tetragonal MgF2 (101)/B2 YbIn (110) stack
functional: ML-r2SCAN+rVV10
remark: this method failed a lab check
ideal work of separation: 1.0 J/m^2

I-43d Y2C3(110) on Imm2 Cu2SnTe3(010)
functional: ML-r2SCAN+rVV10
remark: this method failed a lab check
ideal work of separation: 1.8 J/m^2

cubic LaH2 (111)/trigonal BiPO4 (10-10) stack
functional: ML-r2SCAN+rVV10
remark: this method failed a lab check
ideal work of separation: 1.6 J/m^2

orthorhombic TiSi (210)/face-centered cubic Pd (111) stack
functional: ML-r2SCAN+rVV10
remark: this method failed a lab check
ideal work of separation: 4.2 J/m^2